Predictions of a model fitted to DFT for real and hypothetical materials (not calculations).

ZnO(0001) contacted by Ta2AlC by ML-r²SCAN => interface energy per unit area -3.33 J m-2
AlAs(110) contacted by RuAl by ML-r²SCAN => interface energy per unit area 1.12 J m-2
Si(100) contacted by TiSb2 by ML-r²SCAN => interface energy per unit area 1.06 J m-2
YGa2 on 3C-SiC(001) by ML-r²SCAN => interface energy per unit area 1.83 J m-2
ScZn on GaAs(001) by ML-r²SCAN => interface energy per unit area -0.68 J m-2
Si(111) contacted by PdPb2, with Al segregated at the interface by ML-r²SCAN => interface energy per unit area 0.36 J m-2
InGaAs2(110) contacted by Sc5Pb3 by ML-r²SCAN => interface energy per unit area -1.07 J m-2
LaC2 on Cd2SeTe(001) by ML-r²SCAN => interface energy per unit area -1.09 J m-2
AlGaN2(10-10) contacted by Ta2B by ML-r²SCAN => interface energy per unit area 1.73 J m-2
c-BN(110) contacted by Ir2Si by ML-r²SCAN => interface energy per unit area 3.54 J m-2
AlSb(001) contacted by YIn3 by ML-r²SCAN => interface energy per unit area 0.23 J m-2
β-Ga2O3(100) contacted by RhTe2 by ML-r²SCAN => interface energy per unit area 1.24 J m-2
GaN(10-10) contacted by Re by ML-r²SCAN => interface energy per unit area 2.60 J m-2
BeTe(001) contacted by Ti5Si3 by ML-r²SCAN => interface energy per unit area 1.02 J m-2
Si(111) contacted by NbPd3 by ML-r²SCAN => interface energy per unit area -0.25 J m-2
AlAs(110) contacted by La by ML-r²SCAN => interface energy per unit area -2.63 J m-2
CdSe(000-1) contacted by YCu2 by ML-r²SCAN => interface energy per unit area -1.36 J m-2
Si(100) contacted by ScB12, with Be segregated at the interface by ML-r²SCAN => interface energy per unit area 1.30 J m-2
c-BN(001) contacted by CaBi2 by ML-r²SCAN => interface energy per unit area 3.67 J m-2
O-terminated diamond(111) contacted by Sn by ML-r²SCAN => interface energy per unit area -2.42 J m-2
GaAs(100) contacted by Pd2B by ML-r²SCAN => interface energy per unit area 0.65 J m-2
β-Ga2O3(010) contacted by Mo2C by ML-r²SCAN => interface energy per unit area 2.27 J m-2
InAs(100) contacted by RuGa by ML-r²SCAN => interface energy per unit area 0.79 J m-2
GaN(000-1) contacted by TaCr2 by ML-r²SCAN => interface energy per unit area 1.39 J m-2